Surrogate-model predictions

h-boron nitride, titanium–carbon defect pair (Ti(B)–C(N)) / surrogate HSE06 / binding energy (positive if they attract) (Fermi level at the conduction band's bottom) -0.6 eV
β-silicon nitride, indium–bromine defect pair (In(Si)–Br(N)) / estimated HSE06 / binding energy (positive if they attract) (Fermi level at the conduction band's bottom) -0.51 eV
bixbyite indium(III) oxide, tantalum–rhenium defect pair (Ta(In)–Re(In)) / ML-estimated HSE06 / binding energy (positive if they attract) (Re_In(+2) + Ta_In(+2) → Re_In–Ta_In(+4)) -1.26 eV
monoclinic hafnia (P2_1/c, no. 14), carbon–fluorine defect pair (C(i)–F(O)) / surrogate HSE06 / binding energy (positive if they attract) (F_O(+1) + C_i(-2) → F_O–C_i(-1)) 0.98 eV
AlN (aluminum nitride), hydrogen–selenium defect pair (H(i)–Se(N)) / estimated HSE06 / binding energy (positive if they attract) (Se_N(+1) + H_i(-1) → Se_N–H_i(0)) 0.91 eV
zinc-blende Si0.5Ge0.5, phosphorus–iron defect pair (P(Ge)–Fe(Ge)), long-range-ordered alloy / ML-HSE06 / binding energy (positive if they attract) (Fe_Ge(0) + P_Ge(+1) → Fe_Ge–P_Ge(+1)) 0.12 eV
GaAs (gallium arsenide), nitrogen–oxygen defect pair (N(i)–O(As)) / ML-estimated HSE06 / binding energy (positive if they attract) (between neutral defects) 2.08 eV
4H-SiC (P63mc), Al on C's site next to P on Si's site / ML-HSE06 / binding energy (positive if they attract) (between neutral defects) 3.18 eV
cuprite copper(I) oxide, phosphorus–calcium defect pair (P(O)–Ca(Cu)) / ML-estimated HSE06 / binding energy (positive if they attract) (Ca_Cu(+1) + P_O(0) → Ca_Cu–P_O(+1)) 0.33 eV
theta-aluminum oxide, nitrogen–silicon defect pair (N(i)–Si(Al)) / ML-estimated HSE06 / binding energy (positive if they attract) (Si_Al(+1) + N_i(0) → Si_Al–N_i(+1)) 0.15 eV
2H-tungsten disulfide, sulfur–aluminum defect pair (S(i)–Al(W)) / estimated HSE06 / binding energy (positive if they attract) (Al_W(-1) + S_i(0) → Al_W–S_i(-1)) 0.63 eV
CaF2 (Fm-3m), K on Ca's site next to Mo on Ca's site / estimated HSE06 / binding energy (positive if they attract) (between neutral defects) 5.45 eV